Predictions of a model fitted to DFT:

[ML-r2SCAN+U] monoclinic BaYSn2O6 (P21): rigidity modulus = 65 GPa
[ML-r2SCAN+rVV10] amorphous silicon barium zinc aluminum oxide (Si0.64Ba0.16Zn0.12Al0.08O1.68) (remark: a learned potential made the glass): Young's modulus = 60 GPa